Estimated by a model fitted to DFT

Formula; Symmetry; System; Functional; Result
zinc-blende ZnTe; -; Mn interstitial with charge +2; surrogate r2SCAN; migration enthalpy 0.61 eV
ZrSiO4; I41/amd; Br hopping via vacancies, zircon-type, on O's site, paired with a vacancy of O, charge +1; estimated r2SCAN; migration barrier 3.96 eV
NiSi; -; vacancy-mediated Ca_Ni (V_Ni partner), orthorhombic; ML-predicted r2SCAN; migration barrier 2.52 eV
TiC; Fm-3m; Sc hopping via vacancies, rock-salt, on C's site, paired with a vacancy of C; ML-r2SCAN; energy barrier for diffusion (excluding formation) 4.96 eV
SiC; P63mc; Re migration by the interstitial mechanism, 4H, charge +1; ML-estimated r2SCAN; migration energy 2.68 eV
ZnSe; F-43m; Ni migration by the interstitial mechanism, zinc-blende, charge +2; ML-predicted r2SCAN; migration energy 0.53 eV
Ga2O3; -; -5 state of K(Ga) diffusing via V(Ga), β-phase; ML-r2SCAN; migration barrier 2.16 eV
Y2O3; -; O-site Te with an adjacent O vacancy in charge state 0, bixbyite; estimated HSE06; migration barrier 3.17 eV